Estimates for ideal, clean interfaces

Formula, Theory, Remark, Work of separation [J/m²]
P-3m1 Co2AlSi2(0001) on P63/mmc MoSe2(0001), estimated r2SCAN+rVV10, this method failed a lab check: work of separation, 0.38
Pb(001)/Sr-terminated SrHfO₃(101) (orthorhombic perovskite type), estimated r2SCAN+rVV10, this method failed a lab check: a work of adhesion's change between two substrates, 0.66